compound	functional	remark	result
melt-quenched amorphous Ge–Sb–Se–S (23 at.% Ge, 7 at.% Sb, 32 at.% Se and 38 at.% S)	ML-r2SCAN+D3	a learned potential made the glass	estimated gap without tail states 2.0 eV
melt-quenched amorphous Ge–Si–As–Sb–Te (21 at.% Ge, 15 at.% Si, 12 at.% As, 45 at.% Sb and 7 at.% Te)	ML-HSE06	a learned potential made the glass	estimated gap without tail states 1.3 eV
melt-quenched amorphous Si–Se (32 at.% Si and 68 at.% Se)	ML-HSE06	a learned potential made the glass	estimated gap without tail states 3.0 eV
melt-quenched amorphous Si0.38La0.34Al0.28Ox	ML-r²SCAN	a learned potential made the glass	estimated gap with tail states 4.4 eV
amorphous Si10Ge12Ga18Te45S15	ML-r2SCAN+D3	a learned potential made the glass	estimated gap without tail states 1.3 eV
amorphous La57Ta31Si12 oxide	ML-HSE06	a learned potential made the glass	estimated gap with tail states 5.2 eV
melt-quenched amorphous La0.5Pb0.5Ox	ML-r²SCAN	a learned potential made the glass	estimated gap with tail states 2.3 eV
amorphous Ge96Ta4 oxide	ML-r²SCAN	a learned potential made the glass	estimated gap with tail states 3.8 eV